Formula  Symmetry  Case  Theory  Remark  Result
BeAlCrO4  P4122  (116) surface  ML-r²SCAN  -  E_surf 1.98 J m⁻²
trigonal Li4P2S6  P-3m1  point defect Cl_S  ML-HSE06  further charges may be stable  acceptor ionization energy (0/1−) 2.02 eV
zirconium in rhodium at 650 K  -  -  ML-r²SCAN  -  free energy of grain boundary segregation -0.55 eV
stoiberite (Cu5V2O10)  -  -  ML-HSE06  -  predicted band-gap energy 3.10 eV
MnTe6O13  R-3  (10-14) surface, from the bulk band edges  ML-HSE06  -  valence band maximum below the vacuum level 5.78 eV
BaCaO2  Pnma  Li on Ca's site  ML-DD-RSH-CAM  further charges may be stable  acceptor ionization energy (0/1−) 1.71 eV
amorphous Ge48S44Se8  -  -  ML-r2SCAN+D3  a learned potential made the glass  formation energy per atom (ΔEf) -0.18 eV/atom
rhombohedral Bi  R-3m  dilute Ti dopant  ML-r2SCAN+rVV10  -  impurity solution energy relative to its pure element 1.36 eV
trigonal Ti3Au4Al2  P-3m1  -  ML-r2SCAN, quasi-harmonic to first order  -  r2SCAN-calculated average linear thermal expansivity at T = 300 K 13.2 ppm/K
Cs2NbCl6  Fm-3m  -  ML-r2SCAN+rVV10  -  conduction-band effective mass 4.3 m₀
Cmcm ZrSi(010) on P-62m Pt2Ge(10-10)  -  -  ML-r2SCAN+rVV10  this method failed a lab check  work per unit area to separate the interface into two free surfaces 3.53 J m⁻²
amorphous Ge70Zn19W11 oxide  -  -  ML-r2SCAN+rVV10  a learned potential made the glass  formation energy per atom (E_form) -1.76 eV/atom
Ti3Cu4/c-BN(001)  -  -  ML-r²SCAN  -  interfacial energy γ 2.55 J m⁻²
titanium dioxide (101) (P4_2/mnm) on dicalcium silicide (011)  -  -  ML-r2SCAN+rVV10 with HSE06 band edges  -  valence band step from the substrate to the film -3.00 eV
TeP  C2/m  S on P's site  ML-DD-RSH-CAM  further charges may be stable  acceptor ionization energy (0/1−) 0.43 eV
cubic SnSi23  Pm-3n  -  ML-r²SCAN  -  intraband plasma frequency 1.69 eV
a-Ta0.35Zr0.31Si0.27La0.07Ox  -  -  ML-r2SCAN+rVV10  a learned potential made the glass  formation energy per atom (E_form) -3.24 eV/atom
triclinic C15H11Br2CuN2O  P-1  -  ML-r2SCAN+rVV10  -  conduction-band effective mass 6.0 m₀
MnVF5·2H2O  Imma  -  ML-HSE06  -  electronic part of the relative permittivity (εel) 2.23
amorphous Si66Sr21Ta13 oxynitride with 14% N  -  -  an ML model of a learned potential  -  ρ_mass 3.63 g/cm³
Ca3Si2  P4/mbm  -  ML-r²SCAN  -  intraband plasma frequency 2.45 eV
cubic Cs2MgTe  Fm-3m  -  ML-G0W0 with spin-orbit coupling  -  predicted band-gap energy 1.81 eV
trigonal Sr2Sc6In6Ga3Ni2Pd4  P3m1  -  ML-PBEsol+SOC  -  electron-phonon resistivity at 300 K 51 μΩ-cm
Ca3In4O9  C2/m  In and Ca on each other's sites, charge: 0  ML-r²SCAN  -  formation energy of a close antisite pair 0.66 eV